Note: every value here is a machine-learned estimate of the named method's result; none was calculated or measured. Some random noise has been added.

We report the ML-HSE06 hybrid DFT Eb for neutral pair from neutral constituents (energy cost of separating the pair) for Co_{Ge}-H_{i} in zinc-blende SiGe (an ordered alloy) as 2.23 eV.
ML-HSE06 hybrid DFT | P on Si's site next to Y on Ge's site in zinc-blende SiGe (F-43m, an ordered alloy) | pair binding energy (neutral defects, > 0 is attractive) | about 2.57 eV
[ML-HSE06 hybrid DFT] The total binding energy (fully separated minus clustered, neutral charge states throughout) for the C2Al2V cluster in diamond-cubic Ge (Fd-3m) is 0.3 eV.
Going by ML-HSE06 hybrid DFT, the binding energy (positive if they attract) (between neutral defects) for an aluminum–platinum defect pair (Alᵢ–Ptᵢ) in α-Ge should be 1.3 eV.
The ML-HSE06 hybrid DFT result for the binding energy (positive if they attract) (between neutral defects) of the tantalum-hafnium pair (Ta_{Ge}–Hf_{Si}) in zinc-blende Si0.5Ge0.5 (ordered alloy structure) is 1.9 eV.
ML-HSE06 hybrid DFT binding energy of the added interstitial for one hydrogen atom in an interstitial position added to a complex of one vacancy and four Te on adjoining lattice sites in diamond-cubic germanium (#227) (remark: all defects neutral): about 1.2 eV.
For a Cr_Si-Taᵢ pair in silicon (Si), we find the ML-HSE06 hybrid DFT binding energy (positive if they attract) (between neutral defects) to be 2.1 eV.
If you need the binding energy for neutral defects (positive if bound) for La on Si's site next to Ru on Si's site in diamond cubic Si (Fd-3m), ML-HSE06 hybrid DFT gives 2.0 eV.
The binding energy (positive means attraction) for neutral pair from neutral constituents that ML-HSE06 hybrid DFT assigns to Cr on Ge's site next to Sb on Si's site in zinc-blende SiGe (F-43m, an ordered alloy) is about 1.8 eV.
System: As on Si's site next to Ca on Si's site in diamond cubic Si (Fd-3m); functional: ML-HSE06 hybrid DFT; pairing energy (neutral defects, positive if bound): 2.2 eV.
We consider fluorine substituting for germanium neighboring a lithium interstitial in zincblende Si0.5Ge0.5 (an ordered alloy), for which the ML-HSE06 hybrid DFT pair binding energy (> 0 is attractive) for neutral pair from neutral constituents is 1.5 eV.
ML-HSE06 hybrid DFT binding energy of the added interstitial for Ge containing one hydrogen atom in an interstitial position attached to a monovacancy with two N substituted in its first shell (remark: all defects neutral): 2.47 eV.
For reference, the ML-HSE06 hybrid DFT complex binding energy (> 0 is attractive) for neutral defects for Cd on Si's site next to interstitial Sc in diamond cubic Si (Fd-3m) is 1.7 eV.
Using ML-HSE06 hybrid DFT, we find that the binding energy (positive if they attract) (between neutral defects) for Na on Ge's site next to Pt on Ge's site in diamond-cubic Ge (Fd-3m) is 1.5 eV.
Q: What is the ML-HSE06 hybrid DFT interstitial binding energy (relative to the existing neutral cluster and a distant neutral interstitial, positive if bound) for one palladium atom in an interstitial position added to the vacancy-centred As2V cluster in Si? A: 3.2 eV.
For a pair made of Y on a lattice site and Mg on a lattice site in diamond cubic Si, the ML-HSE06 hybrid DFT pairing energy (neutral pair from neutral constituents, energy cost of separating the pair) is about 2.2 eV.
Turning to a single copper interstitial attached to the vacancy-dopant cluster Mg4V in α-germanium, the ML-HSE06 hybrid DFT trap binding energy (last interstitial only, all species neutral, positive if trapped) amounts to 1.53 eV.
For a vacancy with one Bi and two Mg on neighbouring lattice sites in diamond-cubic germanium (No. 227), ML-HSE06 hybrid DFT gives the total binding energy (fully separated minus clustered, neutral charge states throughout) as 4.4 eV.
